Neural-network predictions for possibly hypothetical materials.

Calculations on BaLaCoTaO6 in P2/m, monoclinic (calculated at 300 K) with ML-r2SCAN meta-GGA yield a phonon thermal conductivity of the isotopically pure crystal of 3.0 W/(m·K).
Calculations on Hg4HfZrO8 in Pm (temperature: 300) with ML-r2SCAN meta-GGA yield a r2SCAN-BTE orientationally averaged lattice thermal conductivity at 300 K in the isotopically pure limit of 2.2 W/(m·K).
Calculations on ordered AgAlTe1.5S0.5 in C2, monoclinic (calculated at 300 K) with ML-r²SCAN+rVV10 yield a phonon thermal conductivity of the isotopically pure crystal of 0.9 W/(m·K).
Calculations on Ba3Sr6Hf4Sn2O21 in Pmna, orthorhombic (calculated at 300 K) with ML-r2SCAN meta-GGA yield a phonon thermal conductivity of the isotopically pure crystal of 2.9 W/(m·K).
With ML-r²SCAN+rVV10, we obtain for Mg2Be4GaBiSe9 in P-3, trigonal a r2SCAN-BTE orientationally averaged lattice thermal conductivity at 300 K in the isotopically pure limit of 3 W/(m·K).
With ML-r2SCAN meta-GGA, we obtain for Ir2Si3Se3 in R-3, rhombohedral (calculated at 300 K) a phonon thermal conductivity of the isotopically pure crystal of 16 W/(m·K).
With ML-r²SCAN+U, we obtain for NbAsS4 in P2_1/m, monoclinic (calculated at 300 K) a phonon thermal conductivity of the isotopically pure crystal of 5 W/(m·K).
With ML-r²SCAN+rVV10, we obtain for BeAl2GeN4 in I-42m, tetragonal (temperature: 300) a r2SCAN-BTE orientationally averaged lattice thermal conductivity at 300 K in the isotopically pure limit of 99 W/(m·K).